Surrogate-model predictions for materials that may not exist (not first-principles results)

| Formula | Method | Remark | Estimated E_Tauc [eV] |
|---|---|---|---|
| a-YScTaLaOx (Y:Sc:Ta:La = 59:19:14:8) | ML-r2SCAN with HSE06's shift | a learned potential made the glass; this method failed a lab check | 5.16 |
| a-Al-B-O-N (cation ratio Al:B = 57:43, N/(N+O) = 0.39) | ML-r2SCAN with HSE06's shift | a learned potential made the glass; this method failed a lab check | 5.07 |
| a-AlSiCaOx (Al:Si:Ca = 37:34:29) | ML-r2SCAN with HSE06's shift | a learned potential made the glass; this method failed a lab check | 6.19 |
| amorphous Al78Ba11Hf11 oxynitride with 25% N | ML-r2SCAN with HSE06's shift | a learned potential made the glass; this method failed a lab check | 4.49 |